Surrogate-model predictions

We ran surrogate r²SCAN+rVV10 on Pm-3m Pd3Sn(100) on P42/mnm V8N(100) and found that its work of separation is 4.75 J/m².